Estimates for ideal, clean interfaces

Crystal & Theory & Remark & Result \\
\hline
fcc Pt(111)/hexagonal Na$_3$Sb(0001) junction & ML-estimated r2SCAN+rVV10 & this method failed a lab check: work of separation & ideal work of separation (W$_{sep}$) 1.6 J/m2 \\
In(101) on Li2CO3(001) (zabuyelite structure) & ML-estimated r2SCAN+rVV10 & this method failed a lab check: a work of adhesion's change between two substrates & separation work 0.35 J/m2 \\
tetragonal FeNi(001)/hexagonal Pd$_2$Si(10-10) junction & ML-estimated r2SCAN+rVV10 & - & ideal work of separation (W$_{sep}$) 3.8 J/m2 \\
cubic TiN(100)/tetragonal Ni$_2$B(110) junction & ML-estimated r2SCAN+rVV10 & - & ideal work of separation (W$_{sep}$) 2.65 J/m2 \\
P-3m1 Sc2C(10-10) on R-3m Bi(0001) & ML-estimated r2SCAN+rVV10 & - & ideal work of separation (W$_{sep}$) 1.66 J/m2 \\
α-NdB$_3$O$_6$(10-1)/orthorhombic Sr$_2$Sn(001) junction & ML-estimated r2SCAN+rVV10 & - & ideal work of separation (W$_{sep}$) 0.92 J/m2 \\
L12 VIr$_3$(100)/scheelite CaWO$_4$(001) junction & ML-estimated r2SCAN+rVV10 & this method failed a lab check: work of separation & ideal work of separation (W$_{sep}$) 2.18 J/m2 \\
cubic Li$_3$Sb(100)/orthorhombic Ag$_2$SiO$_3$(001) junction & ML-estimated r2SCAN+rVV10 & - & ideal work of separation (W$_{sep}$) 2.42 J/m2 \\
Pm-3m KMgH3(100) on I-4 ZnGa2Se4(100) & ML-estimated r2SCAN+rVV10 & - & ideal work of separation (W$_{sep}$) 0.22 J/m2 \\
rhombohedral YOF(0001)/hexagonal MoSe$_2$(0001) junction & ML-estimated r2SCAN+rVV10 & - & ideal work of separation (W$_{sep}$) 0.3 J/m2 \\
Pbam Y4C5(110) on P-62m Pd2Ge(10-10) & ML-estimated r2SCAN+rVV10 & - & ideal work of separation (W$_{sep}$) 2.78 J/m2 \\
R-3m NaErS2(10-11) on P63mc CdSe(11-20) & ML-estimated r2SCAN+rVV10 & - & ideal work of separation (W$_{sep}$) 0.51 J/m2 \\
orthorhombic RuB$_2$(110)/hexagonal Ru(0001) junction & ML-estimated r2SCAN+rVV10 & - & ideal work of separation (W$_{sep}$) 4.75 J/m2 \\
monoclinic ZrTe$_3$(10-1)/orthorhombic MoO$_3$(100) junction & ML-estimated r2SCAN+rVV10 & this method failed a lab check: work of separation & ideal work of separation (W$_{sep}$) 0.55 J/m2 \\
tetragonal CuAl$_2$(101)/hexagonal Sr(0001) junction & ML-estimated r2SCAN+rVV10 & - & ideal work of separation (W$_{sep}$) 1.77 J/m2 \\
zinc-blende BeTe(111)A/hexagonal ZnS(0001)A junction & ML-estimated r2SCAN+rVV10 & - & ideal work of separation (W$_{sep}$) 1.2 J/m2 \\